interface of In0.9375Ga0.0625As with In0.5Ga0.5As, (001) orientation, at the in-plane lattice constant of InP by ML-HSE06 with spin–orbit coupling (remark: this method failed a lab check) → ΔEc (In0.5Ga0.5As relative to In0.9375Ga0.0625As) 0.18 eV
interface of Al0.1875Ga0.8125As0.6875P0.3125 with AlAs0.25Sb0.75, (001) orientation, at the in-plane lattice constant of InAs by ML-HSE06 with spin–orbit coupling (remark: this method failed a lab check) → ΔEc (AlAs0.25Sb0.75 relative to Al0.1875Ga0.8125As0.6875P0.3125) 0.78 eV
interface of In0.125Ga0.875As0.6875P0.3125 with AlP, (001) orientation, at the in-plane lattice constant of GaAs by ML-HSE06 with spin–orbit coupling (remark: this method failed a lab check) → ΔEc (AlP relative to In0.125Ga0.875As0.6875P0.3125) -0.36 eV
In0.3125Ga0.6875As0.375Sb0.625/Hg0.0625Mg0.9375Se on GaSb(110) by ML-HSE06 with spin–orbit coupling (remark: this method failed a lab check) → ΔEc (Hg0.0625Mg0.9375Se relative to In0.3125Ga0.6875As0.375Sb0.625) 0.47 eV
In0.125Al0.875As0.75P0.25/InAs0.8125P0.1875 on GaSb(110) by ML-HSE06 with spin–orbit coupling (remark: this method failed a lab check) → ΔEc (InAs0.8125P0.1875 relative to In0.125Al0.875As0.75P0.25) -0.62 eV
interface of In0.25Ga0.75As with In0.5Ga0.5P, (001) orientation, at the in-plane lattice constant of Cd0.375Mg0.625S0.125Se0.6875Te0.1875 by ML-HSE06 with spin–orbit coupling (remark: this method failed a lab check) → ΔEc (In0.5Ga0.5P relative to In0.25Ga0.75As) 0.45 eV
interface of MgS0.25Se0.75 with In0.75Al0.25As, (001) orientation, at the in-plane lattice constant of InP by ML-HSE06 with spin–orbit coupling (remark: this method failed a lab check) → ΔEc (In0.75Al0.25As relative to MgS0.25Se0.75) -0.83 eV
Al0.5Ga0.5N/In0.3125Al0.6875N on Al0.6875Ga0.3125N(0001) by ML-HSE06 with spin–orbit coupling (remark: this method failed a lab check) → ΔEc (In0.3125Al0.6875N relative to Al0.5Ga0.5N) -0.90 eV
interface of Si0.46875Ge0.5Sn0.03125 with Si, (001) orientation, at the in-plane lattice constant of Ge by ML-HSE06 with spin–orbit coupling (remark: this method failed a lab check) → ΔEc (Si relative to Si0.46875Ge0.5Sn0.03125) -0.51 eV
interface of Hg0.5Cd0.5Se with Cd0.75Mg0.25Se, (001) orientation, at the in-plane lattice constant of InAs by ML-HSE06 with spin–orbit coupling (remark: this method failed a lab check) → ΔEc (Cd0.75Mg0.25Se relative to Hg0.5Cd0.5Se) 0.89 eV
interface of In0.9375Al0.0625As0.8125Sb0.1875 with AlAs0.4375Sb0.5625, (001) orientation, at the in-plane lattice constant of AlSb by ML-HSE06 with spin–orbit coupling (remark: this method failed a lab check) → ΔEc (AlAs0.4375Sb0.5625 relative to In0.9375Al0.0625As0.8125Sb0.1875) 0.99 eV
interface of GaN with In0.0625Al0.6875Ga0.25N, (0001) orientation, at the in-plane lattice constant of AlN by ML-HSE06 with spin–orbit coupling (remark: this method failed a lab check) → ΔEc (In0.0625Al0.6875Ga0.25N relative to GaN) 0.58 eV